Estimated by a model fitted to DFT

2H-WSe₂, (Be_W–Nᵢ) defect complex | ML-predicted DFT-HSE06 (remark: shallow levels aren't counted) | (0/+1) CTL above the VBM 0.15 eV
AlN, (Mn_Al–Zr_Al) defect complex | estimated DFT-HSE06 (remark: shallow levels aren't counted) | (0/+1) CTL above the VBM 1.75 eV
wurtzite ZnO [P63mc], C on O's site next to Ga on Zn's site | estimated DFT-HSE06 (remark: shallow levels aren't counted) | (+1/+3) CTL above the VBM 0.22 eV
alpha-quartz SiO₂ [No. 154], (Be_Si–Lu_Si) defect complex | ML-predicted DFT-HSE06 (remark: shallow levels aren't counted) | (0/+1) CTL above the VBM 0.88 eV
HfZrO4 [Pc], La on Hf's site next to Na on Hf's site, an ordered alloy | estimated DFT-HSE06 (remark: shallow levels aren't counted) | (-2/-1) CTL above the VBM 1.28 eV
rutile SnO2 [P42/mnm], N on O's site next to interstitial Mn | estimated DFT-HSE06 (remark: shallow levels aren't counted) | (+2/+3) CTL above the VBM 1.16 eV
InGaZnO4 [P2/m], vacancy of Zn next to interstitial Mn, an ordered alloy | surrogate DFT-HSE06 (remark: shallow levels aren't counted) | (0/+1) CTL above the VBM 1.89 eV
monoclinic ZrO₂, (Ga_Zr–Naᵢ) defect complex | ML-estimated DFT-HSE06 (remark: shallow levels aren't counted) | (+1/+2) CTL above the VBM 0.33 eV